Compound	Symmetry	Functional	Electron mass (along c) [m_e]
ordered Mg2Sn0.5Ge0.5	#123	ML-r2SCAN	0.41
CaCo(SO4)2	R-3	ML-r²SCAN+U	32